# Output of a DFT surrogate for real and hypothetical materials (not calculations)

Task: estimate the ML-HSE result for La2OsO5 (I4/m).
Answer: reflectivity below the band gap 0.145